| crystal | space group | case | theory | remark | result |
|---|---|---|---|---|---|
| La4I3N2Cl3 (110) surface | Ibam, no. 72 | from the bulk band edges | ML-HSE | - | VBM depth below vacuum 6.39 eV |
| IrAsSe | Pca21, no. 29 | selenium antisite on the arsenic site | ML-r²SCAN+rVV10 with HSE06 band edges | further charges may be stable | (0/+) CTL above the VBM 1.64 eV |
| F-terminated diamond(001) covered by NbGe2 | - | - | ML-r²SCAN with HSE06 band edges | this method failed a lab check | n-SBH 1.26 eV |
| La8Ga5Ni2RhAu3 | Cmmm, no. 65 | - | ML-r²SCAN | - | shear modulus of elasticity 23.0 GPa |
| TbCu4Al8 (001) surface | I4/mmm, no. 139 | - | ML-r²SCAN | - | work function φ 4.07 eV |
| Y4Se7S | P312 | - | ML-r²SCAN | - | predicted energy band gap 0.00 eV |
| tellurium in platinum at 900 K | - | - | ML-r²SCAN | - | ΔG_seg (bulk → GB) -0.70 eV |
| Nb3B4(001) grown on ZnAl2Te4(001), lattice match 3 | - | - | ML-r²SCAN+rVV10 | this method failed a lab check | work of separation W_sep 2.14 J m-2 |
| SmAgS2 | P21/c, no. 14 | - | ML-r²SCAN+rVV10 | 4f levels left out | predicted energy band gap 1.62 eV |
| BaGa2PbO6 | P-1 | - | ML-HSE | - | predicted energy band gap 3.03 eV |
| Si(110) covered by BaSi6 | - | - | ML-r²SCAN with HSE06 band edges | this method failed a lab check | n-SBH 0.66 eV |
| beta-berlinite (AlPO4) | - | neutral oxygen-site vacancy, oxygen-rich environment | ML-r²SCAN | - | formation enthalpy 5.10 eV |
| Hg2BeZnS4 (001) surface | I-42m, no. 121 | - | ML-r²SCAN | - | VBM depth below vacuum 5.65 eV |
| Sr3Mg3Nb4Cu2O18 | P-1, no. 2 | 300 K | ML-r²SCAN | - | κL (isotopically pure) 2.75 W/(m·K) |
| Ba2BeSb2 | Cmc21 | - | ML-HSE | - | predicted energy band gap 0.73 eV |
| amorphous Ni–Ta–B (38 at.% Ni, 20 at.% Ta and 42 at.% B) | - | - | ML-r²SCAN | a learned potential made the glass | E_form -0.26 eV atom⁻¹ |
| Na2BeSnAs2 (0001) surface | P3m1, no. 156 | - | ML-r²SCAN | - | γ_surf 0.42 J m-2 |
| Sr2Pt3MgGa4 | P-4m2, no. 115 | - | ML-r²SCAN | - | Drude plasma frequency 4.70 eV |
| Nb2S3I4 (100) surface | C2/c, no. 15 | - | ML-r²SCAN+D4 | - | VBM depth below vacuum 5.73 eV |
| Fr3Pu2Cl8 | P-1 | - | ML-HSE | - | predicted energy band gap 0.05 eV |
| Ba3Mn7O10 | Pmmn | - | ML-r²SCAN+U | - | electron effective mass 0.50 mₑ |
| Pd6Pt5As | Immm, no. 71 | - | ML-r²SCAN | - | Drude plasma frequency 3.87 eV |
| Mn8Ni3Al13 | R-3m, no. 166 | - | ML-r²SCAN, from the Fermi surface | - | average Drude plasma frequency 2.67 eV |
| In0.4375Al0.5625As0.25P0.75/In0.375Al0.3125Ga0.3125P on In0.4375Al0.5625As0.75P0.25(110) | - | - | ML-HSE06 with spin–orbit coupling | this method failed a lab check | Ev(In0.4375Al0.5625As0.25P0.75) - Ev(In0.375Al0.3125Ga0.3125P) -0.07 eV |
| amorphous Si0.258C0.742:H (7 at.% H, mass density 1.859 g cm⁻³) | - | - | ML-r²SCAN+rVV10 | a learned potential made the glass | E_form 0.52 eV atom⁻¹ |
| LuMoO4 | Pm, no. 6 | - | ML-r²SCAN+U | - | valence-band hole effective mass 4.3 mₑ |
| R3m GeTe(11-20) on Fm-3m TiN(100), fit 2 | - | - | ML-r²SCAN+rVV10 | this method failed a lab check | work of separation W_sep 0.77 J m-2 |
| Nb3Ga on In2AsP(110) | - | - | ML-r²SCAN with HSE06 band edges | this method failed a lab check | n-SBH -0.08 eV |
| HgSe2 | P-421m, no. 113 | - | ML-HSE | without LO-TO splitting | highest-frequency Γ mode without LO–TO splitting 245 cm-1 |
| AgInS2 (001) surface | I-42d, no. 122 | from the bulk band edges | ML-r²SCAN+rVV10 | - | VBM depth below vacuum 5.97 eV |
| a-Hf0.9Tm0.1O1.67N0.19/4H-SiC | - | - | ML-r²SCAN with hybrid band edges | a learned potential made the glass; this method failed a lab check; 4f levels left out | conduction band offset (barrier for electrons) 0.59 eV |
| Si0.46875Ge0.53125/Si0.5Ge0.5 on Si(001) | - | - | ML-HSE06 with spin–orbit coupling | this method failed a lab check | Ev(Si0.46875Ge0.53125) - Ev(Si0.5Ge0.5) 0.04 eV |